ML estimates for real and hypothetical materials (not first-principles results).

When Ac₄InNbO₉ (space group P4̄2m) is calculated with ML-HSE, the estimated band gap is 1.22 eV. When TaVO5 (space group P4/n) is calculated with ML-r²SCAN, the εs is 24.5. We ran ML-r²SCAN on Sr2Mo3O8 (space group Cm) and found that its ΔEf is -2.47 eV/atom. We ran ML-r2SCAN+rVV10 on ordered Cs₃.₅Rb₀.₅HIBr₂ (space group P2/m) and found that its mh is 12.3 m_e. We ran ML-r²SCAN on F₁₀RbY₃ (space group Fm3̄m) (for T = 300 K) and found that its isotope-pure lattice thermal conductivity (LTC) is 2.99 W m-1 K-1. When the palladium (111)–single-layer bismuth selenide interface is calculated with ML-r2SCAN+rVV10, the unrelaxed work of adhesion is 1.56 J m-2. When a Mg antisite on the S site in ordered Mg₀.₈Hg₀.₂S (space group I4/m) (in the growth limit that most favours this defect) is calculated with ML-r2SCAN with HSE06 band edges (remark: further charges may be stable), the midgap formation energy is 2.68 eV. We ran ML-r2SCAN+rVV10 with HSE06 band edges on a fcc silver (111)/orthorhombic Ag₂GeS₃ (110) stack (remark: this method failed a lab check) and found that its Schottky barrier height for electrons is 0.62 eV.